Machine-learning estimates

With ML-r²SCAN+rVV10, we obtain for bismuth mercury sulfide (Bi2HgS4) (space group C2/m) a hole effective mass of 0.85 m_0.

Calculations on thallium manganese cadmium fluoride (Tl2MnCdF6) (space group I4/mmm) with ML-r2SCAN yield a hole effective mass of 5.1 m_0.

With ML-r²SCAN+rVV10, we obtain for hafnium molybdenum oxide (HfMoO5) (space group P41212) a hole effective mass of 3.9 m_0.

Calculations on sodium gallium zirconium oxide (NaGaZrO4) (space group Pmc21) with ML-r2SCAN yield a hole effective mass of 2.92 m_0.

Calculations on Ba3MgGe2 (space group Ibam) with ML-r2SCAN yield a hole effective mass of 0.50 m_0.

Calculations on BiIn7Se20 (space group Cm) with ML-r²SCAN, averaged at 300 K, over all directions yield a ⟨mh*⟩ of 1.94 m_0.

Calculations on Ba2AsSbS5 (space group Cmc21) with ML-r²SCAN+rVV10 yield a hole effective mass of 0.71 m_0.

With ML-r²SCAN+rVV10, we obtain for BaSr2As2 (space group P-3m1) a hole effective mass of 1.38 m_0.